These calculated values have been blurred a little, so none is exact

Within approximate HSE06, a pair made of Zn substituting for Al and a N vacancy in wurtzite aluminum nitride is found to have a (2+/1+) level relative to the valence band maximum of 1.52 eV. Within approximate HSE06, a pair made of Si substituting for Hf and an O vacancy in ordered Hf0.5Zr0.5O2 [Pc] (ordered alloy) is found to have a (0/1−) level relative to the valence band maximum of 4.85 eV.